Machine-learning estimates, not calculations

Crystal  Functional  Remark  Result
Zr(0001) on Ca-ended CaSnO3(010) (orthorhombic perovskite structure)  ML-r2SCAN+rVV10  this method failed a lab check: a work of adhesion's change between two substrates  ideal work of separation (W<sub>sep</sub>) 2 J/m^2
Pt (001) bonded to Sr<sub>2</sub>TiO<sub>4</sub> (001)  ML-r2SCAN+rVV10  this method failed a lab check: a work of adhesion's change between two substrates  ideal work of separation (W<sub>sep</sub>) 1.4 J/m^2
Pm-3m NbRh3(100) on R-3m CdCN2(11-20)  ML-r2SCAN+rVV10  this method failed a lab check: work of separation  separation work 2 J/m^2
cubic Au (111) on cubic Nb<sub>3</sub>Te (110)  ML-r2SCAN+rVV10  -  separation work 4.2 J/m^2
trigonal CaZn<sub>2</sub>P<sub>2</sub> (10-11) on cubic BaO (100)  ML-r2SCAN+rVV10  -  separation work 1 J/m^2
Pm-3m LaMg(100) on I41/amd TiO2(101)  ML-r2SCAN+rVV10  this method failed a lab check: work of separation  separation work 2.2 J/m^2
Immm V3B4(001) on Im-3m Fe(111)  ML-r2SCAN+rVV10  -  separation work 4.9 J/m^2
tetragonal Ta<sub>2</sub>Se (001) on cubic Nb<sub>3</sub>Au (100)  ML-r2SCAN+rVV10  -  separation work 1.6 J/m^2
Pnma PdSi(011) on R-3m CaCN2(01-12)  ML-r2SCAN+rVV10  this method failed a lab check: work of separation  separation work 1 J/m^2
cubic LaMg<sub>3</sub> (111) on cubic NbIr<sub>3</sub> (111)  ML-r2SCAN+rVV10  -  separation work 3.6 J/m^2
hexagonal BaAgP (0001) on cubic Cs<sub>2</sub>TeBr<sub>6</sub> (111)  ML-r2SCAN+rVV10  -  separation work 0.8 J/m^2
rhombohedral PtCoO<sub>2</sub> (0001) on SiO<sub>2</sub> (101) (P4<sub>1</sub>2<sub>1</sub>2)  ML-r2SCAN+rVV10  this method failed a lab check: work of separation  separation work 3.1 J/m^2
Pm-3m ZrRh3(110) on Aem2 Bi2TeO5(100)  ML-r2SCAN+rVV10  this method failed a lab check: work of separation  separation work 1.7 J/m^2
P4/nmm ZrSiSe(001) on Pm-3m RuAl(111)  ML-r2SCAN+rVV10  -  separation work 2 J/m^2
cubic ZrW<sub>2</sub> (110) on cubic PrPt<sub>2</sub> (100)  ML-r2SCAN+rVV10  -  separation work 4.4 J/m^2
Pt<sub>3</sub>Sn (111) bonded to Al-terminated AlB<sub>2</sub> (0001)  ML-r2SCAN+rVV10  this method has passed no lab check, and failed one on pairs that react  ideal work of separation (W<sub>sep</sub>) 3.9 J/m^2
Cmcm SrSn(010) on P63/mmc MnTe(10-12)  ML-r2SCAN+rVV10  this method failed a lab check: work of separation  separation work 0.8 J/m^2
orthorhombic ScAlO<sub>3</sub> (110) on orthorhombic OsP<sub>2</sub> (010)  ML-r2SCAN+rVV10  -  separation work 1.3 J/m^2
cubic Rh (100) on trigonal Ta<sub>2</sub>N (0001)  ML-r2SCAN+rVV10  -  separation work 7 J/m^2
Fm-3m VH2(111) on Pnma TlAgTe(101)  ML-r2SCAN+rVV10  this method failed a lab check: work of separation  separation work 0.6 J/m^2
cubic Co<sub>2</sub>FeGa (100) on hexagonal Os (10-10)  ML-r2SCAN+rVV10  -  separation work 5.4 J/m^2
cubic PrCd (100) on tetragonal ZrS (001)  ML-r2SCAN+rVV10  -  separation work 1.4 J/m^2
tetragonal Ta<sub>5</sub>Si<sub>3</sub> (110) on trigonal GeO<sub>2</sub> (01-11)  ML-r2SCAN+rVV10  this method failed a lab check: work of separation  separation work 3.7 J/m^2
P6/mmm TaB2(0001) on P-31m SrSb2O6(11-20)  ML-r2SCAN+rVV10  this method failed a lab check: work of separation  separation work 4.3 J/m^2
cubic CdS (100) on cubic CoO (100)  ML-r2SCAN+rVV10  -  separation work 1 J/m^2
Fm-3m Pt(111) on P4/mbm Ta3B2(110)  ML-r2SCAN+rVV10  -  separation work 6.2 J/m^2
P21/m ZrTe3(001) on F-43m CdTe(110)  ML-r2SCAN+rVV10  this method failed a lab check: work of separation  separation work 0.2 J/m^2
P63mc MoN(10-11) on P4/mmm FeNi(101)  ML-r2SCAN+rVV10  -  separation work 3.6 J/m^2
P63/mmc Zr2InN(10-10) on Fm-3m Cu(111)  ML-r2SCAN+rVV10  -  separation work 2 J/m^2
cubic Cu<sub>15</sub>Si<sub>4</sub> (110) on cubic Ca<sub>3</sub>SnO (110)  ML-r2SCAN+rVV10  this method failed a lab check: work of separation  separation work 1.9 J/m^2
tetragonal MoO<sub>2</sub> (100) on rhombohedral AgInO<sub>2</sub> (01-12)  ML-r2SCAN+rVV10  this method failed a lab check: work of separation  separation work 0.9 J/m^2
Zr (0001) bonded to WSi<sub>2</sub> (101)  ML-r2SCAN+rVV10  this method has passed no lab check, and failed one on pairs that react  ideal work of separation (W<sub>sep</sub>) 4.2 J/m^2